A fitted model's guesses for materials that may not exist (not simulated directly)

PtTe/3C-SiC(110) contact by ML-DFT-r2SCAN → interfacial energy 1.53 J/m^2
Fe3Sn on Ga2AsSb(110) by ML-DFT-r2SCAN → interfacial energy 1.69 J/m^2
PtGe/CdS(0001) contact by ML-DFT-r2SCAN → interfacial energy 0.89 J/m^2
Cu<sub>2</sub>Sb/AlN(000-1) contact by ML-DFT-r2SCAN → interfacial energy 1.86 J/m^2
Ta<sub>2</sub>AlC/BAs(110) contact by ML-DFT-r2SCAN → interfacial energy 0.84 J/m^2
HfMo<sub>2</sub>/3C-SiC(001) contact by ML-DFT-r2SCAN → interfacial energy 1.72 J/m^2
TiN on ZnS(110) by ML-DFT-r2SCAN → interfacial energy 1.49 J/m^2
Pt<sub>2</sub>Te<sub>3</sub>/c-BN(110) contact by ML-DFT-r2SCAN → interfacial energy 3.47 J/m^2
Mo2B on InAlP2(001) by ML-DFT-r2SCAN → interfacial energy 1.15 J/m^2
NbPt<sub>2</sub>/AlN(10-10) contact by ML-DFT-r2SCAN → interfacial energy 2.43 J/m^2
V<sub>3</sub>Ir/3C-SiC(001) contact by ML-DFT-r2SCAN → interfacial energy 2.20 J/m^2
Co<sub>2</sub>Si/GaP(001) contact by ML-DFT-r2SCAN → interfacial energy 1.39 J/m^2